At the ML-r2SCAN meta-GGA level, CaLa2Se2S2 (Cccm) shows a frequency ω of the strongest infrared-active mode of 185 cm⁻¹.
At the ML-r2SCAN and PBEsol+U level, monoclinic KTlSO4 (No. 11) shows a frequency ω of the strongest infrared-active mode of 1067 cm⁻¹.
According to ML-r2SCAN meta-GGA, tetragonal ordered MgSn0.5Ge0.5N2 (No. 121) has a frequency ω of the strongest infrared-active mode of 556 cm⁻¹.
At the ML-r2SCAN+rVV10 and r2SCAN level, monoclinic Mg3TeSe2 (No. 9) shows a frequency ω of the strongest infrared-active mode of 269 cm⁻¹.
At the ML-r2SCAN+U and HSE06 level, orthorhombic PdCrO4 (No. 63) shows a frequency ω of the strongest infrared-active mode of 779 cm⁻¹.
According to ML-r2SCAN+rVV10 and r2SCAN, tetragonal Ca4Sb2Te (No. 122) has a frequency ω of the strongest infrared-active mode of 164 cm⁻¹.
According to ML-r2SCAN and HSE06, Sr3ErRhO6 (R-3c) has a frequency ω of the strongest infrared-active mode of 432 cm⁻¹.
At the ML-r2SCAN+rVV10 and r2SCAN level, orthorhombic SrCd5Sb4 (No. 34) shows a frequency ω of the strongest infrared-active mode of 119 cm⁻¹.
At the ML-r2SCAN+rVV10 and r2SCAN level, trigonal CeSnCl6 (No. 163) shows a frequency ω of the strongest infrared-active mode of 209 cm⁻¹.
According to ML-r2SCAN meta-GGA, rhombohedral CsOCN (No. 160) has a frequency ω of the strongest infrared-active mode of 2307 cm⁻¹.
At the ML-r2SCAN meta-GGA level, orthorhombic FrRbRaSrBi2 (No. 26) shows a frequency ω of the strongest infrared-active mode of 84 cm⁻¹.
At the ML-r2SCAN and PBEsol+U level, FeSb2RuO8 (P21/c) shows a frequency ω of the strongest infrared-active mode of 514 cm⁻¹.
According to ML-r2SCAN meta-GGA, monoclinic AgAl(SeO4)2 (No. 12) has a frequency ω of the strongest infrared-active mode of 791 cm⁻¹.
At the ML-r2SCAN meta-GGA level, monoclinic RbAg3S2 (No. 12) shows a frequency ω of the strongest infrared-active mode of 152 cm⁻¹.
According to ML-r2SCAN meta-GGA, tetragonal ordered KTaAl0.5In1.5O6 (No. 109) has a frequency ω of the strongest infrared-active mode of 448 cm⁻¹.
At the ML-r2SCAN+rVV10 and r2SCAN level, tetragonal NiSiSe3 (No. 113) shows a frequency ω of the strongest infrared-active mode of 400 cm⁻¹.